ML-r2SCAN meta-GGA gives melt-quenched amorphous aluminum titanium oxynitride (Ti/(Al+Ti) = 0.22, N/(N+O) = 0.36) (remark: a learned potential made the glass) an E_form of -2.38 eV per atom.